Estimated by a model fitted to DFT

- BaNb4O6(001)/hexagonal NbN(10-10) stack: ML-estimated r2SCAN+rVV10 ideal work of separation 2.3 J/m^2
- Fm-3m ThP(100) on I4/mmm NbGa3(001): ML-estimated r2SCAN+rVV10 ideal work of separation 2.1 J/m^2
- Ta(110)/Cs2HgO2(110) stack: ML-estimated r2SCAN+rVV10 (remark: this method failed a lab check: work of separation) ideal work of separation 2.6 J/m^2
- RuAl(111)/LaZn5(0001) stack: ML-estimated r2SCAN+rVV10 ideal work of separation 4.2 J/m^2
- Ar(100)/AgInTe2(110) stack: ML-estimated r2SCAN+rVV10 ideal work of separation 0.1 J/m^2
- ZrW2(110)/ScGe2(021) stack: ML-estimated r2SCAN+rVV10 ideal work of separation 4 J/m^2
- Zr9S2(101)/PbO(100) stack: ML-estimated r2SCAN+rVV10 (remark: this method failed a lab check: work of separation) ideal work of separation 1.4 J/m^2
- Cd(0001)/TbZn(111) stack: ML-estimated r2SCAN+rVV10 ideal work of separation 1.9 J/m^2
- CaMoO4(001)/tetragonal HfO2(001) stack: ML-estimated r2SCAN+rVV10 ideal work of separation 1.4 J/m^2
- Sc5Si3(10-10)/LaZn5(10-10) stack: ML-estimated r2SCAN+rVV10 ideal work of separation 2.6 J/m^2
- Pb(111) on TiAl-ended Ti3AlC(111) (antiperovskite structure): ML-estimated r2SCAN+rVV10 (remark: this method has passed no lab check, and failed one on pairs that react) ideal work of separation 2.2 J/m^2
- ZrRu(110)/ZrMo2(110) stack: ML-estimated r2SCAN+rVV10 ideal work of separation 4 J/m^2
- Pd(111) bonded to Ta2Si(101): ML-estimated r2SCAN+rVV10 (remark: this method has passed no lab check, and failed one on pairs that react) ideal work of separation 4.7 J/m^2
- Ccce AuSn4(010) on P63/mmc Nb2AlC(0001): ML-estimated r2SCAN+rVV10 ideal work of separation 3.4 J/m^2
- P2/c ScTaO4(110) on P41212 SiO2(001): ML-estimated r2SCAN+rVV10 ideal work of separation 2.2 J/m^2
- Pd2Ge(10-10)/tetragonal ZrO2(100) stack: ML-estimated r2SCAN+rVV10 (remark: this method failed a lab check: work of separation) ideal work of separation 1.2 J/m^2